- Al3CsP6O20 (100) in No. 41, from the bulk band edges: ML-r2SCAN ionization potential 8.4 eV
- MgZrIr2 intermetallic in No. 225: ML-r2SCAN plasma frequency 2.1 eV
- Gd4Na4SiGe3Te16 in No. 146: ML-r2SCAN predicted E_gap 1.0 eV
- KAlF4(001)/ZnTe(110): ML-r²SCAN+rVV10 with HSE06 band edges valence band discontinuity ΔEv (positive if higher in KAlF4) -2.5 eV
- MgSc2WTe6 (magnesium scandium tungsten telluride) in No. 1: ML-r2SCAN predicted E_gap 0.0 eV
- FrCoAlF6 (francium cobalt aluminum fluoride) in No. 74: ML-r²SCAN+U (remark: without LO-TO splitting) maximum zone-center phonon frequency (no LO-TO splitting) 648 cm^-1
- Nb3IrC4 (niobium iridium carbide) in No. 12: ML-r2SCAN incompressibility 317 GPa
- amorphous Si78Y22 oxynitride with 77% N: ML-r2SCAN (remark: a learned potential made the glass) static dielectric constant 11
- BaMg2P2O8 in No. 147: ML-r2SCAN electron band mass 0.5 m₀
- SrCe2Se4 (strontium cerium selenide) in No. 122, (110) facet: ML-r²SCAN+rVV10 ionization potential 4.0 eV
- ZrH/Ga2AsSb(001) Schottky junction: ML-r2SCAN interfacial energy σ -0.4 J m-2
- amorphous Si0.87Bi0.13O0.63N0.87: ML-r²SCAN+rVV10 (remark: a learned potential made the glass) density 3.6 g/cm^3
- ScGe2(010)/triclinic HfZrO4(101) [baddeleyite (-101)] Schottky contact: ML-r²SCAN+rVV10 with HSE06 band edges (remark: this method failed a lab check) electron injection barrier 0.9 eV
- Rh2Pd2Pt intermetallic in No. 63: ML-HSE06 predicted E_gap 0.0 eV
- NbCa2O4Br (010) in No. 57: ML-r²SCAN+rVV10 ionization potential 7.1 eV
- NiY2SiO6 in No. 33: ML-r²SCAN+U+rVV10 ΔHf -3.2 eV/atom
- V7SbO20 in P6322: ML-r²SCAN+U and HSE06 high-frequency dielectric constant 4.3
- KxNa1−xTaO3 (x = 0.5)/PbTiO3 interface (substrate: GdScO3(001)): an ML model of a dielectric-dependent hybrid+SOC (remark: this method failed a lab check) valence band discontinuity ΔEv (positive if higher in K0.5Na0.5TaO3) -1.2 eV
- CdLi3AsSe in No. 166: ML-r²SCAN+rVV10 electron band mass 0.20 m₀
- BaAu2Te4O16 in No. 193: ML-GW (G0W0 from r²SCAN) predicted E_gap 4.2 eV
- Pnnm NiSb2(101) on Fm-3m NaF(100): ML-r²SCAN+rVV10 with HSE06 band edges (remark: this method failed a lab check) electron injection barrier 4.8 eV
- LiAc2OsO6 (lithium actinium osmium oxide) in No. 67: ML-r2SCAN (remark: without LO-TO splitting) maximum zone-center phonon frequency (no LO-TO splitting) 757 cm^-1
- YBiSn2O7 (yttrium bismuth tin oxide) in No. 74: ML-r2SCAN incompressibility 178 GPa
- AgScO2 in P6322, (0001) surface, from the bulk band edges: ML-r2SCAN ionization potential 3.9 eV
- amorphous Ge34Si5Se48S13 (at.%): ML-r²SCAN+D3 (remark: a learned potential made the glass) predicted electronic gap not counting tail states 1.7 eV
- Hf5Mg3 in P4/mmm, (103) surface: ML-r2SCAN electron work function 4.0 eV
- monolayer MoSSe (Se side down) on graphite: ML-r²SCAN+rVV10 with HSE06 band edges (remark: this method failed a lab check) electron injection barrier 0.9 eV
- LuPd intermetallic in No. 221, (110) facet: ML-r2SCAN electron work function 3.5 eV
- SrZrO3/PbZrxHf1−xO3 (x = 0.5) interface (substrate: SrHfO3(001)): an ML model of a dielectric-dependent hybrid+SOC (remark: this method failed a lab check) valence band discontinuity ΔEv (positive if higher in SrZrO3) -1.3 eV
- Am2Ti2O7 (americium titanium oxide) in No. 227: ML-HSE06, on the structure from r²SCAN high-frequency dielectric constant 5.4
- amorphous Zr85Na9Ca6 oxide: ML-r²SCAN with HSE06's shift (remark: a learned potential made the glass; this method failed a lab check) predicted optical gap E_opt from Tauc extrapolation 5.2 eV
- YMg(110)/CaWO4(001) Schottky contact: ML-r²SCAN+rVV10 with HSE06 band edges (remark: this method failed a lab check) electron injection barrier 0.6 eV